Estimates for ideal, clean interfaces

Formula, Functional, Remark, Work of separation W_sep [J/m²]
P63/mmc Ti(10-11) on Im-3m Ta(110), ML-estimated r2SCAN+rVV10, -, 4.61
Ca2PI(10-14) [R-3m] on Ba2In2O5(100) [Ima2], ML-estimated r2SCAN+rVV10, -, 1.08
Mo(110) [Im-3m] on NiGe(001) [Pnma], ML-estimated r2SCAN+rVV10, -, 3.66
TiRe(110) [Pm-3m] on SmRh(111) [Pm-3m], ML-estimated r2SCAN+rVV10, -, 3.77
PmPo(100) [Fm-3m] on Ni3P(110) [I-4], ML-estimated r2SCAN+rVV10, -, 1.81
TiO2(101) [I41/amd] on InNbO4(110) [P2/c], ML-estimated r2SCAN+rVV10, -, 1.19
Os(0001) on a Ti-terminated Ti2SnC(0001) substrate, ML-estimated r2SCAN+rVV10, "this method has passed no lab check, and failed one on pairs that react", 5.74
Au(111) [Fm-3m] on SbI3(01-12) [R-3], ML-estimated r2SCAN+rVV10, this method failed a lab check: work of separation, 0.56
TbZn(100) [Pm-3m] on Ge(111) [Fd-3m], ML-estimated r2SCAN+rVV10, this method failed a lab check: work of separation, 2.6
Im-3m K(111) on I4/mmm WSi2(110), ML-estimated r2SCAN+rVV10, -, 1.25
Pd(110) [Fm-3m] on Ca(100) [Fm-3m], ML-estimated r2SCAN+rVV10, -, 3.74
Cu3Sn(001) [Pmmn] on ZrGe(010) [Pnma], ML-estimated r2SCAN+rVV10, -, 2.02
LaOBr(001) [P4/nmm] on AlInP2(112) [P-4m2] [zincblende (110)], ML-estimated r2SCAN+rVV10, -, 0.33
IrSi(011) [Pnma] on Nb(110) [Im-3m], ML-estimated r2SCAN+rVV10, -, 4.29
NbPd3(001) [I4/mmm] on PtCoO2(0001) [R-3m], ML-estimated r2SCAN+rVV10, -, 6.53
Ti3B4(001) [Immm] on Tm2O2S(0001) [P-3m1], ML-estimated r2SCAN+rVV10, this method failed a lab check: work of separation, 2.45
TiSi2(001) [Fddd] on CaBr2(100) [Pnnm], ML-estimated r2SCAN+rVV10, this method failed a lab check: work of separation, 0.58
KErTe2(10-14) [R-3m] on Si2N2O(010) [Cmc21], ML-estimated r2SCAN+rVV10, -, 1.59
Cu(111) [Fm-3m] on BN(111)A [F-43m], ML-estimated r2SCAN+rVV10, this method failed a lab check: work of separation, 1.97
ScB12(110) [Fm-3m] on Sc2S3(001) [Fddd], ML-estimated r2SCAN+rVV10, this method failed a lab check: work of separation, 1.75
Co(111) [Fm-3m] on TaC(100) [Fm-3m], ML-estimated r2SCAN+rVV10, -, 3.11
ScPt(110) [Pm-3m] on Y2SiO5(20-1) [C2/c], ML-estimated r2SCAN+rVV10, this method failed a lab check: work of separation, 1.48
AlGaAs2(100) [P-4m2] [zincblende (110)] on SrHfO3(010) [Pnma], ML-estimated r2SCAN+rVV10, -, 1.36
P6/mmm YGa2(10-11) on R-3m Ge4As2Te7(0001), ML-estimated r2SCAN+rVV10, this method failed a lab check: work of separation, 0.79